Approximate values from a learned model for possibly hypothetical materials (not first-principles results).

| Formula | Symmetry | System | Method | Remark | Result |
|---|---|---|---|---|---|
| Fr₂Mg₂O₃ | C2/m, no. 12 | - | ML-HSE | - | estimated band-gap energy 3.35 eV |
| Fm-3m Pt(111) on R-3m YOF(01-12), fit 2 | - | - | ML-r2SCAN+rVV10 | this method failed a lab check | work of interfacial separation 0.88 J/m2 |
| Cu₂HgGeSSe₃ | Cm, no. 8 | - | ML-GW (G0W0@HSE06) | - | estimated band-gap energy 0.46 eV |
| Ga₃Ni deposited on a-HfO₂, with 7 interfacial O atoms per nm² | - | - | ML-r²SCAN | a learned potential made the glass; this method failed a lab check | EWF 4.47 eV |
| C₄H₈N₂O | P2₁/c, no. 14 | H vacancy (V_H) diffusion, ion charge: 3, path: the easiest | ML-r2SCAN on a learned potential's paths | - | migration barrier Em 0.53 eV |
| non-crystalline Te-Sb-Ga (14 at.% Sb and 9 at.% Ga, balance Te) | - | - | ML-r2SCAN+D3 | a learned potential made the glass | estimated energy gap excluding band tails 0.89 eV |
| InBi₂O₄ | P2₁/m, no. 11 | (102) surface | ML-r²SCAN | - | vacuum work function 3.61 eV |
| interface of Ba₀.₅Pb₀.₅Hf₀.₂₅Ti₀.₇₅O₃ with Sr₀.₅Ba₀.₅HfO₃, (001) orientation, at the in-plane lattice constant of SrHfO₃ | - | - | an ML model of a dielectric-dependent hybrid+SOC | this method failed a lab check | ΔEv (Ba₀.₅Pb₀.₅Hf₀.₂₅Ti₀.₇₅O₃ relative to Ba₀.₅Sr₀.₅HfO₃) 1.07 eV |
| BaAg₂Ga₂ | P4/nmm, no. 129 | (101) surface | ML-r²SCAN | - | adsorption energy E_ads of H at the r2SCAN level -0.23 eV |
| amorphous Si68Ta32 oxynitride with 40% N | - | - | ML-r²SCAN | a learned potential made the glass | estimated energy gap including band tails 2.34 eV |
| interface of Zn₀.₆₂₅Cd₀.₃₇₅S₀.₆₂₅Se₀.₃₁₂₅Te₀.₀₆₂₅ with GaP₀.₄₃₇₅As₀.₅₆₂₅, (001) orientation, at the in-plane lattice constant of Al₀.₉₃₇₅Ga₀.₀₆₂₅As₀.₃₇₅P₀.₆₂₅ | - | - | ML-HSE06+SOC | this method failed a lab check | ΔEc (GaAs₀.₅₆₂₅P₀.₄₃₇₅ relative to Zn₀.₆₂₅Cd₀.₃₇₅S₀.₆₂₅Se₀.₃₁₂₅Te₀.₀₆₂₅) 0.57 eV |
| CdSiCl₆ | C2/c, no. 15 | - | ML-r2SCAN+rVV10 | without LO-TO splitting | highest-frequency Γ mode without LO–TO splitting 516 cm-1 |